Predictions of a model fitted to DFT for known or invented materials (not first-principles results).

We ran ML-r2SCAN on W12Po2Se11S11 in Cm, monoclinic (at 300 K) and found that its κ_lat without phonon-isotope scattering is 23.5 W m-1 K-1.